Surrogate-model predictions

Formula  Functional  Interfacial work of separation [J/m²]
F-43m BAs(110) on P63mc BeO(11-20)  estimated r²SCAN+rVV10  0.3